Values estimated by a neural network for possibly hypothetical materials (not calculations)

Calculations on Al2TiBr8 (space group Pnnm) with ML-HSE06 yield a predicted band gap of 3.13 eV. Calculations on monoclinic Ga₂HfTaN₅ (space group Pc, #7) with ML-G0W0 with spin-orbit coupling yield a predicted band gap of 2.50 eV. With ML-HSE06, we obtain for tetragonal LaRhIrSi₂ (space group I-4m2, #119) a predicted band gap of 0.00 eV. With ML-HSE06, we obtain for monoclinic Li₂CeBr₄F₂ (space group C2/m, #12) a predicted band gap of 2.20 eV. Calculations on monoclinic Sc₈Cu₃Ag₃Ge₂Te₁₁S₆ (space group Cm, #8) with ML-GW (G₀W₀@HSE06) yield a predicted band gap of 0.93 eV. Calculations on triclinic Cd₂Se₂Br₃ (space group P-1, #2) with ML-HSE06 yield a predicted band gap of 2.28 eV. With ML-HSE06, we obtain for monoclinic Li₁₁Ti₆O₁₈ (space group P2₁/m, #11) a predicted band gap of 1.48 eV. Calculations on rhombohedral Pu₂NiAg₆F₁₄ (space group R-3, #148) with ML-HSE06 yield a predicted band gap of 1.73 eV. Calculations on hexagonal Cs₂LiSb (space group P6₃/mmc, #194) with ML-HSE06+D3 yield a predicted band gap of 1.19 eV. Calculations on monoclinic SrScSiAlO₆ (space group P2₁/c, #14) with ML-HSE06 yield a predicted band gap of 6.57 eV. With ML-HSE06, we obtain for trigonal Tl₃NaMn₂Cl₉ (space group P-3m1, #164) a predicted band gap of 0.00 eV. Calculations on monoclinic ScAl₂Au₃I₆Cl₁₂ (space group C2/c, #15) with ML-HSE06 yield a predicted band gap of 1.73 eV.